Approximate values from a learned model for possibly hypothetical materials (not calculations)

According to ML-r2SCAN+rVV10 with HSE06 band edges, AlP(110) contacted by Ag(110) (remark: this method failed a lab check) has an n-SBH of 0.87 eV.

At the ML model of a dielectric-dependent hybrid+SOC level, the junction between KTaO3 and Y0.5Bi0.5ScO3, coherently strained to (001)-oriented PbZr0.75Sn0.25O3 (remark: this method failed a lab check) shows a band offset CBM(Y0.5Bi0.5ScO3) − CBM(KTaO3) of 1.09 eV.

According to ML-r2SCAN+rVV10, LiCeZnSe3 (space group Cmcm) has a formation enthalpy of -1.53 eV atom⁻¹.

According to ML-r2SCAN+rVV10, Zr3Al3C5(0001) with an YNi2(111) overlayer (remark: this method failed a lab check) has a work of separation per unit area of 3.04 J/m².

According to ML-r²SCAN, NaF (space group Fm-3m) (remark: without LO-TO splitting) has a maximum zone-center phonon frequency (no LO-TO splitting) of 237 cm⁻¹.

At the ML-r2SCAN+U level, a single Mn ↔ Ni site swap in MnNi4O8 (space group R-3m) (charge: 0) shows an energy required to interchange two atoms on nearby lattice sites of 0.18 eV.

At the ML-r2SCAN+rVV10 with HSE06 band edges level, monolayer h-BN on Ir(100) (remark: this method failed a lab check) shows an n-SBH of 3.79 eV.

According to ML-r²SCAN, CrV3Se6 (space group P-1) has an estimated electronic band gap of 0.00 eV.

At the ML-r2SCAN+rVV10 with HSE06 band edges level, P63/mmc Zr(10-10) on R-3m KLaO2(10-14), fit 2 (remark: this method failed a lab check) shows an n-SBH of 0.95 eV.

According to ML-r²SCAN, Au3In on a-HfO2 (remark: a learned potential made the glass) has an unrelaxed Wad of 0.75 J/m².

At the ML-DD-RSH-CAM level, an interstitial hydrogen atom (H_{i}) in ZnMo2O7 (space group P21) (remark: further charges may be stable) shows a transition level ε(0/+1) measured from the VBM of 4.80 eV.

At the ML-r2SCAN+rVV10 with HSE06 band edges level, the HfSe2 monolayer/HfSiS interface (remark: this method failed a lab check) shows an n-SBH of 0.25 eV.

At the ML-r2SCAN+rVV10 level, Lu(SH)S (space group R3m) shows an average electron effective mass of 0.65 m₀.

According to ML-r²SCAN, Ti2RuO7 (space group P42/mnm) has a formation enthalpy of -2.24 eV atom⁻¹.

According to ML-r²SCAN, the dilute limit of Sc doping in Mn (space group P63/mmc) has an E_sol relative to the pure solute element of 0.04 eV.

According to ML-r2SCAN+rVV10, La6Ta5P7Se30O9 (space group P21) has a B0 of 32.9 GPa.